Estimates for ideal, clean interfaces

Compound; Theory; Remark; Result
hexagonal La(0001) grown on BaPdS2(010); estimated r2SCAN+rVV10; this method failed a lab check: work of separation; work of separation per unit area 1.99 J m⁻²
Pb(001)/rock salt-type NbN(110); estimated r2SCAN+rVV10; this method has passed no lab check, and failed one on pairs that react; interface separation energy 1.59 J m⁻²